Estimates from a network trained on simulations for real and hypothetical materials (not first-principles results):

Calculations on VLi₂Cl₄ (Cmmm) with ML-r2SCAN+U+rVV10 yield an estimated energy gap of 3.45 eV.
With ML-DFT (r2SCAN), we obtain for the (301) surface plane of NbLuO₃ (Pnma) a surface formation energy of 1.54 J/m^2.
Calculations on WB₂ (0001) (P6₃/mmc) deposited on RbLaSe₂ (101̄4) (R3̄m), coincidence cell 2 with ML-r2SCAN+rVV10 with HSE06 band edges (remark: this method failed a lab check) yield an n-type SBH of 0.52 eV.
With ML-r2SCAN+rVV10, we obtain for Fm-3m Th(110) on Fm-3m GeTe(100) (remark: this method failed a lab check) a separation work of 2.24 J/m^2.
Calculations on a LiPb (101̄1) (R3̄m)/LiBr (100) (Fm3̄m) junction with ML-r2SCAN+rVV10 (remark: this method failed a lab check) yield a separation work of 0.32 J/m^2.
With ML-r2SCAN+rVV10, we obtain for CdCa₂F₆ (P6̄2m) an effective mass of a hole (m*h) of 5.4 m_e.
Calculations on a barium-on-silicon antisite defect (BaSi) in BaSiP₂ (C2/c) (at the defect's most favorable μ limit) with ML-r2SCAN with HSE06 band edges (remark: further charges may be stable) yield a defect formation enthalpy with the Fermi energy at midgap of 3.47 eV.
With ML-hybrid DFT (HSE06), we obtain for W₂CuFe₁₂ZnY₂ (P3m1) an estimated energy gap of 0.00 eV.
Calculations on non-crystalline Sb₄₇Te₈Se₄₅ (at.%) with ML-r2SCAN+rVV10 (remark: a learned potential made the glass) yield a density of 5.45 g/cc.
With ML-DFT (r2SCAN), we obtain for the (311) surface plane of Mo₄Ta₂Zr₂C₃N₃ (Fm3̄m) a WF of 3.69 eV.
With ML-DFT (r2SCAN), we obtain for Mg2Rh2Sn (P4/mbm) an estimated energy gap of 0.00 eV.
Calculations on Sc₃RbO₅ (Cmcm) with ML-DFT (r2SCAN) yield an E_f of -3.45 eV/atom.